Estimates from a network trained on simulations for real and hypothetical materials

Cd3TeO4F4 [P2/c] was studied in ML-r2SCAN+rVV10, where its total magnetic moment per atom equals 0.00 μ_B/atom.
Within ML-r2SCAN+rVV10, Rb2AuVS4 [Fddd] is found to have a total magnetic moment per atom of 0.00 μ_B/atom.